These calculated values have been blurred a little, so none is exact

monoclinic ZrO2 (P21/c), N on O's site next to interstitial H by approximate HSE06 (remark: N_O–H_i(+5) may not be converged) → position of the +5/+2 level above the VBM 1.67 eV
β-Si3N4 (P63/m), single Si vacancy directly beside substitutional C on the Si site by approximate HSE06 (remark: the host may rearrange around C_Si–v_Si(-1); the host may rearrange around C_Si–v_Si(-2); C_Si–v_Si can rearrange into a lower defect) → -1/-2 charge-state transition energy above the VBM 2.3 eV
wurtzite AlN, nearest-neighbour pair of Si at a site normally held by Al and O substituting for N by approximate HSE06 → ε(0/-1) referenced to the valence band edge 4.77 eV
bixbyite In2O3, substitutional Al on the In sublattice next to substitutional Al on the In sublattice by approximate HSE06 → energy of the +1/0 transition above the valence band top 0.43 eV
rhombohedral LaAlO3, empty O lattice site in the first coordination shell of a single Ca atom replacing La by approximate HSE06 → position of the +1/0 level above the VBM 4.09 eV
quartz-type GeO2, nearest-neighbor pair of fluorine replacing an oxygen atom and aluminum substituting for germanium by approximate HSE06 (remark: Al_Ge–F_O(-2) is lower with its parts further apart) → 0/-2 thermodynamic level (from VBM) 5.52 eV
hafnon, HfSiO4, nearest-neighbour pair of one La atom in place of a host Hf atom and Al at a site normally held by Si by approximate HSE06 (remark: Al_Si–La_Hf can rearrange into a lower defect) → location of ε(+1/0) above the valence band edge 0.38 eV
4H-SiC, N_C-O_C complex by approximate HSE06 → location of ε(+2/+1) above the valence band edge 1.86 eV
wurtzite GaN, cadmium replacing a gallium atom next to a gallium atom at an interstitial site by approximate HSE06 → position of the +2/0 level above the VBM 2.47 eV
beta-Ga2O3 (C2/m), N_O-S_O complex by approximate HSE06 (remark: N_O–S_O(+5) may not be converged; the host may rearrange around N_O–S_O(+5)) → +5/+3 ionization level above the VBM 0.66 eV
InGaZnO4 (P2/m), interstitial oxygen beside silicon in place of one gallium atom, an ordered alloy by approximate HSE06 → +2/+1 charge-state transition energy above the VBM 0.14 eV
wurtzite ZnO, vacancy of O next to a vacancy of O by approximate HSE06 (remark: v_O–v_O(+4) may not be converged) → position of the +4/+2 level above the VBM 0.98 eV
polar orthorhombic HfO2, scandium on the hafnium site paired with zirconium replacing a hafnium atom by approximate HSE06 → ε(0/-1) − E_V 0.84 eV
alpha-quartz SiO2 (P3221), S_O-S_O pair by approximate HSE06 → ε(+2/+1) − E_V 1.81 eV
cubic BAs, extra, interstitial H atom by approximate HSE06 → 0/-1 level, VBM-referenced 1.33 eV
HfZrO4 (Pc), empty Zr lattice site and the F_O substitutional defect on neighbouring sites, an ordered alloy by approximate HSE06 (remark: the host may rearrange around F_O–v_Zr(0); F_O–v_Zr can rearrange into a lower defect) → 0/-1 level relative to the VBM 2.17 eV
C (Fd-3m), nearest-neighbor pair of substitutional N on the C sublattice and B at a C site by approximate HSE06 → position of the 0/-1 level above the VBM 4.69 eV
α-Al2O3, Y_Al substitution beside a Mg atom occupying an Al site by approximate HSE06 → location of ε(0/-1) above the valence band edge 1.07 eV
hexagonal La2O3, complex of Y at a La site and a V_O vacancy by approximate HSE06 → +1/0 level, VBM-referenced 4.2 eV
orthorhombic Si2N2O, B occupying one Si site in the first coordination shell of the V_N defect by approximate HSE06 (remark: B_Si–v_N can rearrange into a lower defect) → energy of the 0/-2 transition above the valence band top 5.44 eV
2H-WSe2, missing tungsten atom by approximate HSE06 → thermodynamic 0/-1 level above the valence band 0.59 eV
rutile TiO2, nearest-neighbor pair of a vacant oxygen site and fluorine at an oxygen site by approximate HSE06 (remark: sensitive to the host's soft mode; F_O–v_O(+3) may not be converged) → transition level above valence band (+3/+1) 3.04 eV
zinc-blende CdTe, As at a site normally held by Te as a nearest neighbour of As on the Te sublattice by approximate HSE06 (remark: a lower state of As_Te–As_Te(+1) may be missing) → thermodynamic +2/+1 level above the valence band -0.24 eV
tungstenite (WS2) (P63/mmc), nearest-neighbour pair of Cl on the S sublattice and a single Re atom replacing W by approximate HSE06 → (+1/0) level measured from the valence band maximum 0.33 eV